Surrogate-model predictions

Task: estimate the ML-r²SCAN+rVV10 result for TiSe (10-10) [P6_3/mmc]/NbB2 (11-20) [P6/mmm].
Answer: work of separation 2.32 J/m^2

Q: What does ML-r²SCAN+rVV10 give for BaTi2O5 (001) [C2]/Sc2Se3 (001) [Fddd]?
A: The work of separation is 0.71 J/m^2.

Q: What does ML-r²SCAN+rVV10 give for RhF3 (10-14) [R-3c]/NaH (100) [Fm-3m]?
A: The work of separation is 3.07 J/m^2.

Q: What does ML-r²SCAN+rVV10 give for I-42d ZnGeP2(110) on R3m KBrO3(11-20)?
A: The work of separation is 1.01 J/m^2.

Task: estimate the ML-r²SCAN+rVV10 result for Zr9S2 (001) [I4_1/amd]/ZnAl2S4 (100) [Fd-3m] (remark: this method failed a lab check: work of separation).
Answer: work of separation 2.99 J/m^2

Task: estimate the ML-r²SCAN+rVV10 result for Ta (110) [Im-3m]/YSF (10-10) [P6_3/mmc] (remark: this method failed a lab check: work of separation).
Answer: work of separation 1.45 J/m^2

Task: estimate the ML-r²SCAN+rVV10 result for CsCl (110) [Pm-3m]/La2O2S (01-11) [P-3m1].
Answer: work of separation 0.34 J/m^2

Task: estimate the ML-r²SCAN+rVV10 result for P63mc AlN(11-20) on Cmc21 K2S3(010).
Answer: work of separation 0.82 J/m^2

Q: What does ML-r²SCAN+rVV10 give for Ti2GaN (0001) [P6_3/mmc]/Sc2C (0001) [P-3m1]?
A: The work of separation is 3.44 J/m^2.

Task: estimate the ML-r²SCAN+rVV10 result for La3TaO7 (110) [Cmcm]/GaSe (0001) [P-6m2].
Answer: work of separation 0.31 J/m^2

Q: What does ML-r²SCAN+rVV10 give for Cu (111) [Fm-3m]/Pt5Se4 (001) [P2_1/c]?
A: The work of separation is 1.93 J/m^2.

Q: What does ML-r²SCAN+rVV10 give for Cu2SiSe3 (010) [Cc]/LaAlO3 (11-20) [R-3c]?
A: The work of separation is 0.91 J/m^2.

Task: estimate the ML-r²SCAN+rVV10 result for P21/m MoTe2(001) on F-43m AgI(110) (remark: this method failed a lab check: work of separation).
Answer: work of separation 0.2 J/m^2

Q: What does ML-r²SCAN+rVV10 give for the Pb (001)–ZrO2 (−111) (baddeleyite type) interface (remark: this method failed a lab check: a work of adhesion's change between two substrates)?
A: The work of separation is 0.45 J/m^2.

Task: estimate the ML-r²SCAN+rVV10 result for PdAs2 (100) [Pa-3]/NiAl (110) [Pm-3m].
Answer: work of separation 1.87 J/m^2

Q: What does ML-r²SCAN+rVV10 give for P4/mmm TaRu(101) on Im-3m V(100)?
A: The work of separation is 4.53 J/m^2.